- InSmAl₂O₆ (112̄0) (R32): ML-r²SCAN surface energy 1.61 J/m²
- Hf₃Ta₃Ge₂BTe (100) (Pm3̄m): ML-r²SCAN surface energy 1.38 J/m²
- CrVO4-type thallic phosphate (001): ML-r²SCAN surface energy 0.75 J/m²
- HfZrIr₂Sb₂ (100) (Pm): ML-r²SCAN surface energy 1.86 J/m²